Surrogate-model predictions

| Formula | Method | Remark | Work of separation [J/m²] |
|---|---|---|---|
| cubic Sr₃SnO(110) on top of monoclinic Cu₂SiS₃(010) | ML-r2SCAN+rVV10 | this method failed a lab check: work of separation | 1.5 |
| cubic Cu(110) on top of hexagonal Pt₂Si₃(101̄0) | ML-r2SCAN+rVV10 | - | 2.9 |
| hexagonal Ti(0001) on top of cubic MgTe₂(100) | ML-r2SCAN+rVV10 | this method failed a lab check: work of separation | 2.5 |
| orthorhombic BaPdS₂(010) on top of tetragonal LaSF(001) | ML-r2SCAN+rVV10 | - | 0.4 |
| cubic Ca₃SnO(110) on top of cubic PbF₂(110) | ML-r2SCAN+rVV10 | - | 1.7 |
| hexagonal Tm(0001) on top of SiC(100) [F4̄3m] | ML-r2SCAN+rVV10 | this method failed a lab check: work of separation | 5.1 |
| P4/mmm K2PtCl4(001) on Pm-3m Ca3SnO(100) | ML-r2SCAN+rVV10 | - | 1.2 |
| hexagonal Ti₃Al(0001) on top of trigonal MgAl₂C₂(0001) | ML-r2SCAN+rVV10 | this method failed a lab check: work of separation | 2.3 |
| Pm-3m NdCd(100) on Pnma SrHfO3(010) | ML-r2SCAN+rVV10 | this method failed a lab check: work of separation | 1.7 |
| cubic Pd(100) on top of trigonal PdTe₂(0001) | ML-r2SCAN+rVV10 | - | 2.5 |
| I41/amd TaBO4(110) on Fd-3m Ge(111) | ML-r2SCAN+rVV10 | - | 0.6 |
| P-3m1 Ni2In3(01-11) on Fd-3m Ge(100) | ML-r2SCAN+rVV10 | this method failed a lab check: work of separation | 1.9 |
| cubic V(110) on top of cubic Nb₃Au(110) | ML-r2SCAN+rVV10 | - | 4.6 |
| tetragonal In(101) on top of orthorhombic SrGa₂Te₄(110) | ML-r2SCAN+rVV10 | this method failed a lab check: work of separation | 0.8 |
| orthorhombic Cr₃C(010) on top of monoclinic NbAs₂(201̄) | ML-r2SCAN+rVV10 | - | 4.3 |
| cubic AlAs(100) on top of cubic RbF(100) | ML-r2SCAN+rVV10 | - | 0.9 |